Estimates from a network trained on simulations for real and hypothetical materials (not calculations):

a-Ta₂O₅–Nb₂O₅–Al₂O₃ (83 mol% Ta₂O₅, 12 mol% Nb₂O₅, 5 mol% Al₂O₃) was studied in ML-r2SCAN+rVV10 (remark: a learned potential made the glass), where its per-atom formation energy equals -3.02 eV atom⁻¹.

Within ML-r2SCAN+rVV10, a-Bi₂O₃–SiO₂ (48.1 mol% Bi₂O₃, 51.9 mol% SiO₂) (remark: a learned potential made the glass) is found to have a per-atom formation energy of -1.98 eV atom⁻¹.